Task: estimate the ML-r²SCAN with HSE06's shift result for non-crystalline GeSe (atomic ratio Ge:Se = 55:45) (remark: a learned potential made the glass; this method failed a lab check).
Answer: predicted Tauc gap 0.7 eV

Q: What does ML-r²SCAN+rVV10 give for non-crystalline LaSbPS (atomic ratio La:Sb:P:S = 35:7:18:40) (remark: a learned potential made the glass)?
A: The formation energy is -1.6 eV atom⁻¹.

Task: estimate the ML-r2SCAN meta-GGA result for In10MgO16 [R3m, no. 160].
Answer: Tr(κL)/3 of the isotopically pure material at 300 K (BTE, r2SCAN functional) 8 W/m·K

Task: estimate the ML-r²SCAN+rVV10 result for the AuSe bilayer (remark: this method failed a lab check).
Answer: separation energy per unit area 0.40 J m-2

Task: estimate the ML-r²SCAN with HSE06 band edges result for IrSn2/Si(100), with segregated F (remark: this method failed a lab check).
Answer: Ec − EF at the interface 0.7 eV

Q: What does ML-HSE06 hybrid DFT give for the (1 0 0) facet of Fr2Te4O11 [I-4, no. 82] (from the bulk band edges)?
A: The ionization potential (IP) is 7.1 eV.

Task: estimate the ML-HSE06 hybrid DFT result for NaNdCuO3 [C2/m] (remark: 4f levels left out).
Answer: predicted electronic band gap 3.2 eV

Task: estimate the ML-r²SCAN+rVV10 result for Ccce AuSn4(001) on Pm-3m Sr3BiN(100) (remark: this method failed a lab check).
Answer: work of separation per unit area 1.3 J m-2

Task: estimate the ML-r2SCAN meta-GGA result for PdTaCo2Nb2 [P321].
Answer: bulk modulus B0 206 GPa

Task: estimate the ML-r2SCAN meta-GGA result for the (0 1 0) facet of GaNiYbAs2 [P21/c, no. 14].
Answer: E_vac − EF 4.2 eV

Task: estimate the ML-HSE06 hybrid DFT result for the (0 1 -2) facet of Rb2P3 [P-1, no. 2] (from the bulk band edges).
Answer: ionization potential (IP) 3.1 eV

Q: What does ML-r²SCAN+rVV10 with HSE06 band edges give for the SrMg2N2(0001) (P-3m1)/HgCdTe2(100) (P-4m2) [zincblende (110)] interface?
A: The valence-band offset (SrMg2N2 minus HgCdTe2) is -0.1 eV.